Neural-network predictions for possibly hypothetical materials (not calculations).

## junction between Si0.78125Ge0.1875Sn0.03125 and SiGe (Ge content 75%) on Si(001)
ML-HSE06 + spin-orbit coupling results
remark: this method failed a lab check
valence band lineup (Si0.78125Ge0.1875Sn0.03125 measured from Si0.25Ge0.75): -0.5 eV

## In0.5Ga0.5As/AlP on GaP(001)
ML-HSE06 + spin-orbit coupling results
remark: this method failed a lab check
valence band lineup (In0.5Ga0.5As measured from AlP): 1.5 eV